Approximate values: calculated results with some random noise added.

Approximate DFT-HSE06 puts the transition level above valence band (-1/-2) for a substitutional beryllium atom adjacent to a substitutional boron atom (Be_C–B_C) in cubic diamond (carbon) at 3.5 eV.
The approximate DFT-r2SCAN result for the migration barrier (in all three dimensions) of nitrogen interstitial migration in zinc-blende cadmium(II) telluride (F-43m, q=+1, unpaired electrons: 2) is about 1.34 eV.
With the approximate DFT-HSE06 functional, the binding energy (positive if they attract) (between neutral defects) for a hydrogen interstitial adjacent to hafnium on the zirconium site (H_i–Hf_Zr) in m-zirconium oxide works out to -0.48 eV.
Approximate DFT-r2SCAN predicts the segregation energy (from the interior of Si) for Mg incorporated on Ge or Si sites at the boundary between the Si0.5Ge0.5 layer and the underlying Si(001) (incorporated dose: 0.84x10^14 at/cm2) (remark: the alloy is an ordered stand-in) to be about -0.50 eV.
The approximate DFT-r2SCAN value of the segregation energy (from the interior of Si) for Cu_i at the Ge/Si(110) heterointerface (incorporated dose: 1.59x10^14 at/cm2) (remark: another sort of site lies lower) is 0.01 eV.
